Estimates from a network trained on simulations for real and hypothetical materials (not first-principles results).

orthorhombic TaRhAu₂ (space group Pmma, no. 51), (211)-oriented surface by ML-r2SCAN+rVV10 -> work function 4.92 eV
rhombohedral La₃Ge₄TiCr₈ (space group R-3m, no. 166) by ML-DFT-r2SCAN -> free-carrier plasma frequency 1.96 eV